ML-r²SCAN predicts that the (01-18) surface of Sc4Ir3Pt (space group R-3m) has a work function of 3.97 eV.

ML-r²SCAN predicts that the (10-10) surface of NaHf2Se3 (space group P63/mmc) has a work function of 3.51 eV.